Machine-learning estimates, not calculations

- cubic CuAu3(100) on top of cubic Ag(100): surrogate r2SCAN+rVV10 work of separation 3 J m-2
- I-42d AgInSe2(101) on F-43m ZnTe(110): surrogate r2SCAN+rVV10 work of separation 0.3 J m-2
- hexagonal YGa2(0001) on top of orthorhombic V3B4(001): surrogate r2SCAN+rVV10 work of separation 3.3 J m-2
- monoclinic Pd7Se2(001) on top of cubic ThTe(100): surrogate r2SCAN+rVV10 work of separation 5 J m-2
- F-43m BeS(110) on I4/mmm Ba2SnO4(001): surrogate r2SCAN+rVV10 work of separation 0.4 J m-2
- tetragonal W5Si3(100) on top of cubic Ni3Si(100): surrogate r2SCAN+rVV10 work of separation 4.2 J m-2
- cubic Xe(110) on top of monoclinic GdTaO4(010): surrogate r2SCAN+rVV10 work of separation 0.2 J m-2
- cubic YZn(100) on top of rhombohedral UO2F2(0001): surrogate r2SCAN+rVV10 (remark: this method failed a lab check: work of separation) work of separation 2.5 J m-2
- hexagonal Er(10-10) on top of monoclinic NiWO4(120): surrogate r2SCAN+rVV10 (remark: this method failed a lab check: work of separation) work of separation 3.9 J m-2
- P4/mbm V3B2(201) on F-43m GaAs(110): surrogate r2SCAN+rVV10 (remark: this method failed a lab check: work of separation) work of separation 2.3 J m-2
- I4/mcm Fe2B(001) on P4/mmm PdHg(101): surrogate r2SCAN+rVV10 work of separation 2.8 J m-2
- cubic Au(100) on top of cubic PbF2(111): surrogate r2SCAN+rVV10 (remark: this method failed a lab check: work of separation) work of separation 0.5 J m-2